# Values estimated by a neural network for real and hypothetical materials (not first-principles results)

When the (110) surface of GaRbTe<sub>2</sub> in I-42d is calculated with ML-r2SCAN+rVV10, the valence band maximum below the vacuum level is 4.80 eV.

When the (001) surface of VFe6Sn in P4/mmm is calculated with ML-RPBE, the E<sub>ad</sub> of N using RPBE is -1.18 eV.

When Al<sub>4</sub>La<sub>5</sub> in C2/m is calculated with ML-DFT (r2SCAN), the plasma energy is 2.03 eV.

When the (10-14) surface of BF<sub>7</sub>OS in R3m is calculated with ML-r2SCAN+rVV10, the valence band maximum below the vacuum level is 9.49 eV.

When the (110) surface of Hf<sub>3</sub>O<sub>12</sub>Sr<sub>4</sub>Ti in P4/mmm is calculated with ML-DFT (r2SCAN), the surface energy is 1.30 J/m^2.

When bcc W(100) on LaVO<sub>4</sub>(010), lattice match 2 is calculated with ML-r2SCAN+rVV10 (remark: this method failed a lab check), the work of interfacial separation is 1.91 J/m^2.

We ran ML-DFT (r2SCAN) on the (101) surface of AlCuSi in Pnma and found that its DFT-r2SCAN NH<sub>3</sub> adsorption energy is -1.00 eV.

We ran ML-r2SCAN+rVV10 with HSE06 band edges on bcc W(100) on a CaHI(001) substrate (remark: this method failed a lab check) and found that its electron barrier height is 0.64 eV.

We ran ML-HSE06+SOC on GaAs/GaSb<sub>0.8125</sub>As<sub>0.1875</sub>, (001) orientation, at the in-plane lattice constant of GaAs<sub>0.875</sub>P<sub>0.125</sub> (remark: this method failed a lab check) and found that its barrier height for electrons going from GaAs to GaAs<sub>0.1875</sub>Sb<sub>0.8125</sub> is 0.12 eV.

When CNi<sub>2</sub>Zr in Cmmm is calculated with ML-DFT (r2SCAN), the elastic shear modulus is 83 GPa.

When the dilute limit of Ta doping in elemental antimony in R-3m is calculated with ML-r2SCAN+rVV10, the solution enthalpy referenced to the pure solute element is 2.27 eV.

We ran ML-r2SCAN+rVV10 on Cu3Au(111) on MgGa2O4(001) (spinel structure) (remark: this method failed a lab check) and found that its work of separation (WoS) is 0.82 J/m^2.

We ran ML-r2SCAN+rVV10 with HSE06 band edges on the ZrN(100)/single-layer WS<sub>2</sub> contact (remark: this method failed a lab check) and found that its electron barrier height is 0.20 eV.

We ran ML-DFT (r2SCAN) on La<sub>8</sub>Pd<sub>7</sub>SiSr<sub>4</sub> in Pma2 and found that its estimated band-gap energy is 0.00 eV.

We ran ML-RPBE on the (10-14) surface of C<sub>2</sub>ScV in R-3m and found that its E<sub>ad</sub> of N using RPBE is -0.58 eV.

We ran ML-DFT (r2SCAN) on amorphous SiO2/HfO2 with an oxide layer of 75% B and 25% Gd (remark: a learned potential made the glass; this method failed a lab check; the HfO2 is largely crystalline) and found that its V<sub>t</sub> shift is -0.263 V.

We ran ML-DFT (r2SCAN) on the Mo(Al) alloy at 550 K and found that its grain-boundary segregation free energy ΔG<sub>seg</sub> is -0.24 eV.

When BaMgSiTe<sub>4</sub> in P4/nbm is calculated with ML-r2SCAN+rVV10, the estimated band-gap energy is 1.30 eV.

When the Ni(111)/single-layer BiOCl contact is calculated with ML-r2SCAN+rVV10, the unrelaxed interfacial cleavage energy is 0.51 J/m^2.

We ran ML-DFT (r2SCAN) on the dilute limit of Co doping in zirconium in P6<sub>3</sub>/mmc and found that its solution enthalpy referenced to the pure solute element is 1.00 eV.

When the (001) surface of KSc21TiCd12 in Amm2 is calculated with ML-DFT (r2SCAN), the E<sub>vac</sub> − E<sub>F</sub> is 2.61 eV.

We ran ML-r2SCAN with hybrid band edges on the In<sub>0.8</sub>Si<sub>0.2</sub>O<sub>1.6</sub>/SiGe<sub>3</sub> heterojunction (remark: a learned potential made the glass; this method failed a lab check) and found that its conduction band offset (In<sub>0.8</sub>Si<sub>0.2</sub>O<sub>1.6</sub> minus SiGe<sub>3</sub>) is -0.49 eV.

We ran ML-DFT (r2SCAN) on the (101) surface of GeMo2N4 in Pc and found that its E<sub>vac</sub> − E<sub>F</sub> is 4.86 eV.

We ran ML-DFT (r2SCAN) on Ga<sub>8</sub>La<sub>9</sub>Mg<sub>4</sub>Si<sub>6</sub> in C2/m and found that its enthalpy of formation is -0.67 eV atom⁻¹.